Estimates for ideal, clean interfaces

{"formula": "F-43m CdSe(110) on C2/m SrBi2O4(100)", "xc": "ML-predicted r²SCAN+rVV10", "work of separation [J/m²]": 0.42}
{"formula": "Pm-3m SrHg(110) on Pm-3m TiRe(110)", "xc": "ML-predicted r²SCAN+rVV10", "work of separation [J/m²]": 2.42}
{"formula": "P6_3/mmc Ti(10-10) on C2/m As2Te3(001)", "xc": "ML-predicted r²SCAN+rVV10", "remark": "this method failed a lab check: work of separation", "work of separation [J/m²]": 3.62}
{"formula": "P2_1/c Pd7Se2(001) on Pnma Sr2Sn(001)", "xc": "ML-predicted r²SCAN+rVV10", "remark": "this method failed a lab check: work of separation", "work of separation [J/m²]": 2.33}
{"formula": "P-6m2 WC(10-10) on Fm-3m PbS(100)", "xc": "ML-predicted r²SCAN+rVV10", "remark": "this method failed a lab check: work of separation", "work of separation [J/m²]": 1.46}
{"formula": "Fm-3m ThN(111) on P6_3mc ZnO(0001)A", "xc": "ML-predicted r²SCAN+rVV10", "remark": "this method failed a lab check: work of separation", "work of separation [J/m²]": 5.12}
{"formula": "F-43m NiMnSb(110) on Fm-3m SnF3(100)", "xc": "ML-predicted r²SCAN+rVV10", "remark": "this method failed a lab check: work of separation", "work of separation [J/m²]": 0.75}
{"formula": "P6_3/mmc Re(0001) on P-62m Pd2Ge(11-21)", "xc": "ML-predicted r²SCAN+rVV10", "work of separation [J/m²]": 3.93}
{"formula": "Pnma BiCuS2(001) on Fm-3m NaF(100)", "xc": "ML-predicted r²SCAN+rVV10", "work of separation [J/m²]": 0.26}
{"formula": "Fm-3m TbTe(100) on Fm-3m Fe3Si(100)", "xc": "ML-predicted r²SCAN+rVV10", "work of separation [J/m²]": 2.05}
{"formula": "P-6m2 TaN(10-10) on R-3m LaCuO2(11-20)", "xc": "ML-predicted r²SCAN+rVV10", "remark": "this method failed a lab check: work of separation", "work of separation [J/m²]": 1.06}
{"formula": "P-3m1 ZrTe2(0001) on R-3m Pt3Te4(0001)", "xc": "ML-predicted r²SCAN+rVV10", "work of separation [J/m²]": 0.45}
{"formula": "Cmc2_1 BaZnF4(010) on Fd-3m ZnGa2O4(110)", "xc": "ML-predicted r²SCAN+rVV10", "work of separation [J/m²]": 0.83}
{"formula": "P21212 Pd7Se4(010) on Im-3m V(110)", "xc": "ML-predicted r²SCAN+rVV10", "work of separation [J/m²]": 3.99}
{"formula": "P6/mmm YB2(11-20) on Cmcm ZrSi2(021)", "xc": "ML-predicted r²SCAN+rVV10", "work of separation [J/m²]": 2.25}
{"formula": "Fm-3m Na2S(111) on Cmc2_1 Ca3Ti2O7(100)", "xc": "ML-predicted r²SCAN+rVV10", "work of separation [J/m²]": 0.7}
{"formula": "Pm-3m Ti3InN(100) on P-3m1 Ge2As2Te5(0001)", "xc": "ML-predicted r²SCAN+rVV10", "remark": "this method failed a lab check: work of separation", "work of separation [J/m²]": 1.97}
{"formula": "P-3m1 La2O3(01-11) on Fm-3m CaF2(111)", "xc": "ML-predicted r²SCAN+rVV10", "work of separation [J/m²]": 0.96}
{"formula": "P-62m Pt2Ge(11-21) on Cmcm ScSi(001)", "xc": "ML-predicted r²SCAN+rVV10", "work of separation [J/m²]": 3.71}
{"formula": "P3_121 BaZnO2(10-10) on P-3m1 SnSe2(0001)", "xc": "ML-predicted r²SCAN+rVV10", "work of separation [J/m²]": 0.37}
{"formula": "P2_13 PdGa(100) on P-3m1 PtTe2(0001)", "xc": "ML-predicted r²SCAN+rVV10", "work of separation [J/m²]": 1.02}
{"formula": "Pm-3m LaPd3(100) on Pm-3m YPt3(100)", "xc": "ML-predicted r²SCAN+rVV10", "work of separation [J/m²]": 4.26}
{"formula": "film of Re(0001) on BaF2(110)", "xc": "ML-predicted r²SCAN+rVV10", "remark": "this method failed a lab check: a work of adhesion's change between two substrates", "work of separation [J/m²]": 0.45}
{"formula": "P6_3/mmc Co(0001) on Pm-3m TiIr3(111)", "xc": "ML-predicted r²SCAN+rVV10", "work of separation [J/m²]": 4.61}
{"formula": "P6_3/mmc Dy(10-10) on Cmcm FeAl6(001)", "xc": "ML-predicted r²SCAN+rVV10", "work of separation [J/m²]": 2.94}
{"formula": "Fm-3m TbTe(100) on Cmce LaOS(201)", "xc": "ML-predicted r²SCAN+rVV10", "remark": "this method failed a lab check: work of separation", "work of separation [J/m²]": 1.41}
{"formula": "P6_3/mmc Ti2GaN(0001) on F-43m AlP(110)", "xc": "ML-predicted r²SCAN+rVV10", "remark": "this method failed a lab check: work of separation", "work of separation [J/m²]": 3.08}
{"formula": "Pm-3m NbIr3(110) on Fm-3m Au(110)", "xc": "ML-predicted r²SCAN+rVV10", "work of separation [J/m²]": 3.5}
{"formula": "P6_3/mmc Co(10-10) on Fm-3m CaTe(100)", "xc": "ML-predicted r²SCAN+rVV10", "remark": "this method failed a lab check: work of separation", "work of separation [J/m²]": 1.17}
{"formula": "Im-3m Cr(111) on P42/mnm MoO2(101)", "xc": "ML-predicted r²SCAN+rVV10", "work of separation [J/m²]": 3.23}
{"formula": "P6/mmm NbAu2(10-11) on P42/mnm SnO2(101)", "xc": "ML-predicted r²SCAN+rVV10", "remark": "this method failed a lab check: work of separation", "work of separation [J/m²]": 2.56}
{"formula": "I4/mmm SrGa4(103) on C2/m CuAl(001)", "xc": "ML-predicted r²SCAN+rVV10", "work of separation [J/m²]": 2.08}